Surrogate-model predictions

formula  method  remark  ideal work of separation [J/m^2]
LuVO4(100)/MgTe2O5(010) interface  surrogate r2SCAN+rVV10  -  1.1
Cu3Al(001)/CdBr2(0001) [4H polytype] interface  surrogate r2SCAN+rVV10  this method failed a lab check: work of separation  0.3
BaAg5(10-10)/NbTe2(10-1) interface  surrogate r2SCAN+rVV10  -  1
Ti5Si3(10-10)/InTaO4(110) interface  surrogate r2SCAN+rVV10  this method failed a lab check: work of separation  3.3
I4/m Ti5Te4(100) on I4/mmm In(001)  surrogate r2SCAN+rVV10  -  0.8
Ti2GaC(0001)/InBi(001) interface  surrogate r2SCAN+rVV10  -  2.6
Co2Si(001)/MgF2(101) interface  surrogate r2SCAN+rVV10  this method failed a lab check: work of separation  0.7
hexagonal Co(10-11)/Ca2ZnN2(110) interface  surrogate r2SCAN+rVV10  this method failed a lab check: work of separation  2
CuInS2(101)/SrZn2As2(10-11) interface  surrogate r2SCAN+rVV10  -  0.6
Ti3Ge(110)/ZrC(100) interface  surrogate r2SCAN+rVV10  -  2.7
Gd2Sn2O7(110)/La2Hf2O7(110) interface  surrogate r2SCAN+rVV10  -  2.8
trigonal SiO2(10-10)/GaPO4(10-10) interface  surrogate r2SCAN+rVV10  -  2.6
Ir(111)/Cu2ZnSiS4(010) interface  surrogate r2SCAN+rVV10  this method failed a lab check: work of separation  1.6
Co2B(101)/PdCoO2(0001) interface  surrogate r2SCAN+rVV10  -  4.8
TaB2(10-11)/Nb2C(011) interface  surrogate r2SCAN+rVV10  -  2.8
P6/mmm NbB2(10-11) on P-3m1 PtSe2(0001)  surrogate r2SCAN+rVV10  -  0.7
C2/c CaAl4O7(110) on P4/mbm RbAlF4(100)  surrogate r2SCAN+rVV10  -  1.4
Pnma GeS(100) on R3m ZrCl2(0001)  surrogate r2SCAN+rVV10  -  0.2
Pd2Si(10-10)/TiSe(10-10) interface  surrogate r2SCAN+rVV10  -  1.9
Ti5Se4(100)/Pt2Si(112) interface  surrogate r2SCAN+rVV10  -  1.3
CuAu3(100)/Ir3Si4(100) interface  surrogate r2SCAN+rVV10  -  3
MgCu2(111)/Ba3V2O8(0001) interface  surrogate r2SCAN+rVV10  this method failed a lab check: work of separation  1.2
ilmenite-type CaSnO3(10-14)/orthorhombic perovskite BaTiO3(010) interface  surrogate r2SCAN+rVV10  -  1.7
TaN(10-10) (P-6m2)/CaZn2P2(0001) interface  surrogate r2SCAN+rVV10  this method failed a lab check: work of separation  0.7